# Learned estimates of DFT results for materials that may not exist (not first-principles results)

compound	symmetry	method	largest longitudinal open-circuit electric field per unit uniaxial stress [mV m/N]
Na$_{2}$Li$_{2}$BeHgO$_{4}$	R3, No. 146	ML-r2SCAN+U and PBEsol+U	79
NaScCr$_{2}$Se$_{8}$	R3, No. 146	ML-r2SCAN	51
BaSrMgWO$_{6}$	F-43m, No. 216	ML-r2SCAN	10
Cu$_{3}$AlGeS$_{5}$	Cc, No. 9	ML-r2SCAN	14
KLaGeS4	P21	ML-r2SCAN+rVV10 and r2SCAN	129
Ba3CrO6	Cmc21	ML-r2SCAN	14
Ca3CrO6	Cmc21	ML-r2SCAN	10
ZrGeTe$_{3}$S	P1, No. 1	ML-r2SCAN+rVV10 and r2SCAN	98
AgGaCr$_{2}$O$_{8}$	I-4m2, No. 119	ML-r2SCAN	42
Zn2GeSiN4	I-4	ML-r2SCAN	16
ordered AgBTe$_{0.5}$S$_{1.5}$	C2, No. 5	ML-r2SCAN	70
LiBaB$_{3}$S$_{6}$	Cc, No. 9	ML-r2SCAN	77
BaSiAg$_{2}$B$_{2}$S$_{6}$	I222, No. 23	ML-r2SCAN	34
K$_{2}$Ca$_{2}$Si$_{3}$O$_{9}$	Pc, No. 7	ML-r2SCAN	77
SrSe$_{3}$	P-42$_{1}$m, No. 113	ML-r2SCAN+rVV10 and r2SCAN	37
Lu$_{3}$PO$_{7}$	C222$_{1}$, No. 20	ML-r2SCAN	13
ScO(OH)	R3m	ML-r2SCAN+U+rVV10 and HSE06	154
LiBe$_{4}$SbS$_{7}$	P6$_{3}$mc, No. 186	ML-r2SCAN	23
Ba$_{5}$Lu$_{2}$ZnSeO$_{11}$	Cmc2$_{1}$, No. 36	ML-r2SCAN	39
BeMgSi$_{2}$As$_{4}$	I-4, No. 82	ML-r2SCAN	7
Ga$_{6}$FeNi$_{2}$S$_{12}$	C2, No. 5	ML-r2SCAN and HSE06	30
ZnGa2SeS3	P1	ML-r2SCAN	23
Ba$_{3}$GeW$_{2}$O$_{9}$	C2, No. 5	ML-r2SCAN+U and PBEsol+U	18
NaPd(BF$_{4}$)F$_{2}$	P1, No. 1	ML-r2SCAN	258
In4NiZnS8	Cm, No. 8	ML-r2SCAN+rVV10 and PBEsol+U	62
Li$_{2}$HgSiTe$_{2}$Se$_{2}$	C2, No. 5	ML-r2SCAN+rVV10 and r2SCAN	82
ordered Mg$_{0.75}$Hg$_{0.25}$Te	P-43m, No. 215	ML-r2SCAN+rVV10 and r2SCAN	49
Cs2Se3	Cmc21	ML-r2SCAN+rVV10 and r2SCAN	136
Hf$_{3}$GeO$_{8}$	P-43m, No. 215	ML-r2SCAN	29
C$_{10}$H$_{19}$NO	P3m1, No. 156	ML-r2SCAN	131
AgCd(BF4)F2	P1	ML-r2SCAN	240
NbOsAs	F-43m, No. 216	ML-r2SCAN	10